Surrogate-model predictions for real and hypothetical materials

We ran ML-r²SCAN on Ca4Zr3Ti12C18 in R3 and found that its shear modulus of elasticity is 110 GPa.